Estimated by a model fitted to DFT

diamond, mobile interstitial Mo, q = +2 | ML-predicted HSE06 | migration enthalpy: 3.17 eV